Machine-learning estimates, not calculations

At the surrogate r2SCAN level, He atom at an interstitial site carrying total charge +2 in MgO (Fm-3m) (rock-salt) shows a long-range migration barrier of 1.09 eV. According to ML-HSE06, a complex of substitutional Li on the Sn sublattice and a H interstitial in rutile SnO2 (P42/mnm) (remark: shallow levels aren't counted) has a 0/-1 ionization level above the VBM of 0.97 eV. At the surrogate HSE06 level, a complex of Fe substituting for In and a F atom at an interstitial site in bixbyite In2O3 shows a pair binding energy for a Fermi level at the host's own trapped hole's level of 0.13 eV. According to surrogate HSE06, a complex of a beryllium atom at an interstitial site and interstitial cobalt in 3C-SiC (remark: shallow levels aren't counted) has a transition level above valence band (+3/+1) of 1.33 eV. At the ML-estimated HSE06 level, the nearest-neighbour pair of a single S atom replacing O and the Al-on-Hf substitution in polar orthorhombic HfO2 shows a binding energy with pair and constituents neutral of 1.99 eV. At the estimated HSE06 level, Au substituting for Ge adjacent to one Pt atom in place of a host Ge atom in α-Ge shows a binding energy (positive if they attract) (between neutral defects) of 1.11 eV. At the ML-predicted HSE06 hybrid DFT level, an interstitial vanadium atom adjacent to a C-on-O substitution in bixbyite yttrium oxide (remark: shallow levels aren't counted) shows a transition level above valence band (+1/0) of 3.74 eV. At the ML-HSE06 level, the Sb_Si-Cu_i complex in diamond cubic Si (Fd-3m) (remark: shallow levels aren't counted) shows an energy of the +1/0 transition above the valence band top of 0.89 eV. According to estimated HSE06, a complex of F on the O site and Fe on the Ti site in tetragonal SrTiO3 (I4/mcm) (remark: shallow levels aren't counted) has a transition level for 0/-1 relative to the VBM of 3.01 eV. According to surrogate HSE06, the Hf-on-Si substitution and the Sb_Si substitutional defect on neighbouring sites in β-Si3N4 (P63/m) has a binding energy for E_F pinned at mid-gap of 0.03 eV. According to ML-estimated HSE06, the 1NN complex of substitutional Ta on the Mo site with substitutional Nb on the Mo site in 2H-MoS2 has a binding energy (positive if they attract) (Nb_Mo(-1) + Ta_Mo(-1) + h⁺ → Nb_Mo–Ta_Mo(-1)) of -0.22 eV. At the estimated HSE06 level, N substituting for C paired with substitutional Zn on the C site at nearest-neighbour distance in C (Fd-3m) (remark: shallow levels aren't counted) shows a transition level above valence band (+1/0) of 0.74 eV. At the ML-HSE06 level, B on Zn's site next to interstitial Co in zinc-blende ZnTe (remark: shallow levels aren't counted) shows a (+2/0) level measured from the valence band maximum of 1.53 eV. At the estimated HSE06 level, a defect pair of an interstitial vanadium atom and an interstitial nitrogen atom in hexagonal La2O3 (remark: shallow levels aren't counted) shows a double donor level (2+/+) above Ev of 3.08 eV. At the estimated HSE06 level, vacancy-mediated Se diffusion in Al2O3 (R-3c) (corundum, on O's site, paired with a vacancy of O, charge +2) shows a hopping barrier for long-range diffusion of 2.76 eV. According to ML-estimated HSE06, the 1NN complex of Li at a site normally held by Ga with Ag occupying one Ga site in β-Ga2O3 (C2/m) (remark: shallow levels aren't counted) has a position of the 0/-1 level above the VBM of 1.7 eV. According to ML-predicted HSE06, Hf on Ga's site next to Se on As's site in zinc-blende GaAs has a binding energy (positive if they attract) (Fermi level at mid-gap) of -0.35 eV. At the estimated HSE06 level, an interstitial Ni atom adjacent to interstitial Ni in argutite (GeO2) (remark: shallow levels aren't counted) shows a location of ε(+2/+1) above the valence band edge of 2.53 eV. At the estimated HSE06 level, S substituting for N paired with a single Ge atom replacing B at nearest-neighbour distance in h-BN (P63/mmc) shows a binding energy (positive if they attract) (Ge_B(0) + S_N(+1) → Ge_B–S_N(+1)) of 0.55 eV. According to ML-estimated HSE06, Mg on Ga's site next to Mo on Ga's site in wurtzite GaN has a binding energy associated with Mg_Ga(-1) + Mo_Ga(+2) → Mg_Ga–Mo_Ga(+1) of 0.98 eV. At the ML-HSE06 level, the Hf_Cu-K_Cu complex in cuprite (Cu2O) (remark: shallow levels aren't counted) shows a transition level for 0/-1 relative to the VBM of 2.01 eV. According to ML-estimated HSE06, the Be_W-In_W pair in bulk 2H-WSe2 (remark: shallow levels aren't counted) has a transition level above valence band (-1/-2) of 0.64 eV. According to estimated r2SCAN, Mo migration by the vacancy mechanism in TaC (Fm-3m) (rock-salt, on C's site, paired with a vacancy of C) has a migration energy of 4.2 eV. At the surrogate HSE06 level, the C_Zr-P_Zr pair in Hf0.5Zr0.5O2 in hafnia's polar orthorhombic form, with Hf and Zr in alternate (001) planes (remark: shallow levels aren't counted) shows a transition level above valence band (+4/+3) of 0.48 eV.